Al2In2Sr3 (space group C2/m) was studied in ML-r2SCAN, where its 550 nm reflectance equals 51.0 %.

RuZrSc (space group Cmcm) was studied in ML-r2SCAN, where its 550 nm reflectance equals 53.4 %.

AlInSb (space group F-43m) was studied in ML-r2SCAN, where its 550 nm reflectance equals 61.3 %.

Within ML-r2SCAN, RhMn2Ge2 (space group P4/mbm) is found to have a 550 nm reflectance of 48.8 %.

Within ML-r2SCAN, La2Zr15Sc3Ir4 (space group I4/mmm) is found to have a 550 nm reflectance of 54.9 %.

BCa2 (space group Pnnm) was studied in ML-r2SCAN+rVV10, where its 550 nm reflectance equals 56.3 %.

MoTaTi2 (space group F-43m) was studied in ML-r2SCAN, where its 550 nm reflectance equals 51.5 %.

Within ML-r2SCAN, Al3CuHfSc (space group R3m) is found to have a 550 nm reflectance of 53.2 %.

Y4PSe3 (space group R-3m) was studied in ML-r2SCAN+rVV10, where its 550 nm reflectance equals 21.9 %.

Au2TiLa (space group Amm2) was studied in ML-r2SCAN, where its 550 nm reflectance equals 51.9 %.

CuAu6Sr (space group Fm-3m) was studied in ML-r2SCAN, where its 550 nm reflectance equals 62.3 %.

Within ML-r2SCAN, La3Zn4Al4 (space group I-43m) is found to have a 550 nm reflectance of 60.5 %.

HfTiNiAs (space group P4/nmm) was studied in ML-r2SCAN, where its 550 nm reflectance equals 47.2 %.

MoYGe3 (space group P6_3/mmc) was studied in ML-r2SCAN, where its 550 nm reflectance equals 50.5 %.

Within ML-r2SCAN, VScSi3 (space group P-3m1) is found to have a 550 nm reflectance of 51.3 %.

Within ML-r2SCAN, Mn2Ni3GeRh (space group I4_1/a) is found to have a 550 nm reflectance of 54.2 %.

Within ML-r2SCAN, Pd5YSi2 (space group Immm) is found to have a 550 nm reflectance of 56.9 %.

InTi2 (space group P-3m1) was studied in ML-r2SCAN, where its 550 nm reflectance equals 52.8 %.

Y6As2Te3Se (space group C2/m) was studied in ML-r2SCAN+rVV10, where its 550 nm reflectance equals 21.2 %.

Within ML-r2SCAN, AlGaCo (space group I4mm) is found to have a 550 nm reflectance of 46.6 %.

Within ML-r2SCAN, Zr3P2 (space group P4/mbm) is found to have a 550 nm reflectance of 51.5 %.

Within ML-r2SCAN, Ca2MgPt4Ge3 (space group P-4m2) is found to have a 550 nm reflectance of 54.3 %.

Within ML-r2SCAN, AgAuMg2Ba (space group I4mm) is found to have a 550 nm reflectance of 71.4 %.

Within ML-r2SCAN, Pd3Ni4Al4Ca4O (space group P4/mmm) is found to have a 550 nm reflectance of 55.1 %.